Learned estimates of DFT results for real and hypothetical materials (not first-principles results).

crystal  space group  case  theory  M_tot(with vacancy) − M_tot(pristine) [μ_B]
BaIrGe2  Pnma  neutral vacant Ba site (Va(Ba))  ML-r2SCAN  0.000
La3ZrN4  I-43m  neutral vacant N site (Va(N))  ML-r2SCAN  0.000
CdThO3  Pnma  neutral O vacancy  ML-PBEsol  0.002
BaZr2Au3  Cmcm  neutral vacant Zr site (Va(Zr))  ML-r2SCAN  0.001
K6V6Ga2Bi3Ir3  P-1  neutral vacant Bi site (Va(Bi))  ML-r2SCAN  0.215
Sr4MgAl3O12  Im-3m  neutral vacant O site (Va(O))  ML-r2SCAN  -0.186
MgZnTe2  P212121  neutral Te vacancy  ML-r2SCANh  0.000
Sr4MgGeO2Se  P63/mmc  neutral Se vacancy  ML-r2SCAN+rVV10  0.004
Ni4GeSe3  I4/mmm  neutral vacant Ni site (Va(Ni))  ML-r2SCAN+rVV10  0.002
Mg3Ga2Se6  R3  neutral Se vacancy  ML-r2SCAN  -0.002
Sr2Pt4Zn3  Cmce  neutral vacant Sr site (Va(Sr))  ML-PBEsol  -0.003
NaSr5Si5N2  Pmmn  neutral vacant N site (Va(N))  ML-r2SCAN  0.000